Estimated by a model fitted to DFT

{"compound": "4H-SiC", "system": "Zn at a site normally held by C paired with N substituting for C at nearest-neighbour distance", "method": "estimated HSE06", "binding energy (positive if they attract) (between neutral defects) [eV]": 2.87}
{"compound": "wurtzite GaN", "system": "nearest-neighbor pair of an Y_Ga substitution and an arsenic atom occupying a nitrogen site", "method": "ML-HSE06", "energy released by the reaction As_N(0) + Y_Ga(0) → As_N–Y_Ga(0) [eV]": -0.37}
{"compound": "diamond-cubic Ge", "system": "F_Ge substitutional defect next to the Co_i defect", "method": "ML-HSE06", "binding energy of the 0 complex [eV]": 1.37}
{"compound": "Si-I", "system": "complex of a B_Si substitution and a Li_i interstitial", "method": "estimated HSE06", "reaction energy gain for B_Si(-1) + Li_i(+1) → B_Si–Li_i(0) [eV]": 0.34}
{"compound": "α-Al2O3", "space_group": "R-3c", "system": "Li on Al's site next to Li on Al's site", "method": "ML-estimated HSE06", "binding energy (positive if they attract) (Li_Al(0) + Li_Al(+1) → Li_Al–Li_Al(+1)) [eV]": 1.21}
{"compound": "α-quartz SiO2", "system": "nearest-neighbor pair of a vacancy on the Si site and a Cd_Si substitution", "method": "surrogate HSE06", "binding energy (Fermi level at mid-gap) [eV]": 2.19}
{"compound": "InGaZnO4", "space_group": "P2/m", "system": "Ti_Zn substitutional defect next to a single Ti atom replacing In, an ordered alloy", "method": "ML-predicted HSE06", "binding energy of the +3 complex [eV]": -0.43}
{"compound": "cubic GaAs", "system": "single Cl interstitial paired with Te at a site normally held by As at nearest-neighbour distance", "method": "ML-estimated HSE06", "binding energy when E_F lies at the valence band's top [eV]": -0.22}
{"compound": "β-Ga2O3", "space_group": "C2/m", "system": "Si on the Ga site paired with a C atom at an interstitial site", "method": "ML-predicted HSE06", "association energy for Si_Ga(+1) + C_i(+2) → Si_Ga–C_i(+3) [eV]": -0.57}
{"compound": "monoclinic HfO2", "space_group": "P21/c", "system": "H at an interstitial site in the first coordination shell of an interstitial C atom", "method": "ML-predicted HSE06", "binding energy (positive if they attract) (between neutral defects) [eV]": 3.05}
{"compound": "hafnon (HfSiO4)", "system": "complex of a Ge atom occupying a Hf site and Sn on the Si site", "method": "ML-predicted HSE06", "binding energy at E_F = the valence band's top [eV]": 0.27}
{"compound": "monoclinic ZrO2", "space_group": "P21/c", "system": "Ni on Zr's site next to interstitial O", "method": "surrogate HSE06", "binding energy (attraction positive) for Ni_Zr(-1) + O_i(0) → Ni_Zr–O_i(-1) [eV]": 0.77}